Output of a DFT surrogate for known or invented materials (not simulated directly).

Zn (10$\bar{1}$0)–1L PtSe$_2$ interface by ML-r2SCAN+rVV10 => unrelaxed work of separation 0.5 J/m²
orthorhombic WSnLi$_2$N$_4$ (Pmn2$_1$, #31) by ML-DFT (r2SCAN) => mean linear thermal expansion at 300 K 8 ppm/K
orthorhombic CrO$_2$H (Pmn2$_1$, #31) by ML-r2SCAN+U (remark: without LO-TO splitting) => highest zone-center phonon 2425 cm-1
Ag(001) on W-ended W2B(001) (CuAl2 structure) by ML-r2SCAN+rVV10 (remark: this method failed a lab check) => work of separation 3.1 J/m²
Os (0001)–1L PdSe$_2$ interface by ML-r2SCAN+rVV10 with HSE06 band edges (remark: this method failed a lab check) => electron barrier 1.1 eV
amorphous Sb11Ge17Ga11Se61 by ML-r2SCAN+D3 (remark: a learned potential made the glass) => formation energy -0.3 eV/atom
(010) monoclinic Sr$_6$Te$_5$S surface (C2/m, #12), from the bulk band edges by ML-hybrid DFT (HSE06) => ionization potential 4.8 eV
Hf-terminated SrHfO$_3$ (101) with a Bi (0001) overlayer by ML-r2SCAN+rVV10 with HSE06 band edges => electron barrier 3.2 eV
monoclinic NbBaO$_4$ (C2/c, #15) by ML-r2SCAN+U => electron effective mass 5 m_e
trigonal Sc$_3$Y$_3$NaTe$_2$Se$_4$ (P$\bar{3}$m1, #164) by ML-hybrid DFT (HSE06) => predicted band gap 0.0 eV
monoclinic Mg$_4$BeTe$_5$ (C2/m, #12), beryllium interstitial (Be$_{i}$) by ML-hybrid DFT (HSE06) (remark: further charges may be stable) => transition level above valence band (+1/0) 1.6 eV
(100) cubic InAgCu$_4$ surface (F$\bar{4}$3m, #216) by ML-DFT-PBEsol => surface energy 1.4 J/m2
orthorhombic ScAlN$_2$ (010) [wurtzite (10-10)]/sulvanite-type Cu$_3$VSe$_4$ (100) interface by ML-r2SCAN+rVV10 with HSE06 band edges => valence offset (film less substrate) 0.0 eV
orthorhombic ZnEuTbH$_4$S$_2$O$_{12}$ (Imm2, #44) by ML-DFT (r2SCAN) (remark: without LO-TO splitting) => highest zone-center phonon 3526 cm-1
(110) triclinic InPd$_3$P surface (P1, #1) by ML-DFT (r2SCAN) => adsorption energy of NH3 by r2SCAN -0.8 eV
β-Al1.5In0.5O3/β-Al0.75In0.25GaO3 on β-Al0.25Ga1.75O3(−201) by an ML model of a dielectric-dependent hybrid with spin–orbit coupling (remark: this method failed a lab check) => hole barrier from the first layer into the second -0.1 eV
AgSn7 (P-43m) by ML-DFT (r2SCAN) => plasma energy in r2SCAN 4.2 eV
triclinic Hg$_5$Ag$_5$Cl$_6$F$_9$ (P$\bar{1}$, #2) by ML-DFT (r2SCAN) => hole mass 6 m_e
(001) tetragonal In$_2$CdSiAs$_4$ surface (I$\bar{4}$, #82), from the bulk band edges by ML-hybrid DFT (HSE06) => ionization potential 5.1 eV
Ag2BeGeS4 (110) surface (I-4) by ML-RPBE => adsorption energy of S by RPBE 0.3 eV
a-Ti$_{0.34}$Ga$_{0.18}$Se$_{0.23}$S$_{0.25}$ by ML-r2SCAN+rVV10 (remark: a learned potential made the glass) => formation energy -0.9 eV/atom
trigonal Bi$_2$Cs$_3$Br$_9$ (P$\bar{3}$m1, #164) by ML-r2SCAN+rVV10 => shear modulus 8 GPa
(001) monoclinic NaYCaTe$_3$ surface (P2$_1$/m, #11) by ML-r2SCAN+rVV10 => surface energy 0.5 J/m2
a-Pb$_{0.14}$Sb$_{0.16}$Te$_{0.63}$Se$_{0.07}$ by ML-r2SCAN with HSE06's shift (remark: a learned potential made the glass; this method failed a lab check) => predicted Tauc gap 0.6 eV
(211) cubic Pt$_3$Sc surface (Pm$\bar{3}$m, #221) by ML-DFT (r2SCAN) => work function 4.5 eV
crystalline CuRh/a-HfO$_2$ interface, interfacial oxygen 2 nm⁻² by ML-DFT (r2SCAN) (remark: a learned potential made the glass; this method failed a lab check) => effective work function 5.2 eV
orthorhombic TaB (Cmcm, #63) by ML-optB86b-vdW => predicted band gap 0.0 eV
Tl$_3$W/a-ZrO$_2$ interface by ML-DFT (r2SCAN) (remark: a learned potential made the glass; this method failed a lab check) => effective work function 3.9 eV
hexagonal Ru$_5$Co (P$\bar{6}$m2, #187), Co_Ru + Ru_Co antisite pair, charge: 0 by ML-DFT (r2SCAN) => energy to exchange two nearby atoms -0.2 eV
orthorhombic TaCa$_9$N$_7$ (Pbcn, #60) by ML-HSE06 with spin-orbit coupling where it matters, averaged at 300 K, over all directions => mean hole mass in HSE06 4 mₑ
a-Ge$_{0.04}$Sb$_{0.18}$Te$_{0.78}$ by ML-r2SCAN+D3 (remark: a learned potential made the glass) => predicted gap without tail states 0.9 eV
monoclinic GaSr$_3$S$_4$Br (C2/c, #15) by ML-r2SCAN+rVV10 => bulk modulus 44 GPa